Surrogate-model predictions

| formula | functional | remark | work of separation [J/m²] |
|---|---|---|---|
| MAX-phase Ti2AlN(0001) on tetragonal K2PdCl4(100) | ML-predicted r²SCAN+rVV10 | this method failed a lab check: work of separation | 2.45 |
| orthorhombic HfSi(001) on monoclinic TaSb2(001) | ML-predicted r²SCAN+rVV10 | - | 2.71 |